{"compound": "F6O2Pb3Pu", "space_group": "Cmmm", "method": "ML-r²SCAN+rVV10", "me* [m₀]": 29}
{"compound": "Au2CdCs3F17Mn3", "space_group": "P-3m1", "method": "ML-r²SCAN+U", "me* [m₀]": 2.44}
{"compound": "Mo8O24Sr5Zn3", "space_group": "P222", "method": "ML-r²SCAN+U", "me* [m₀]": 3.1}
{"compound": "BeBr2H2", "space_group": "C2/m", "method": "ML-r²SCAN+U+rVV10", "me* [m₀]": 0.63}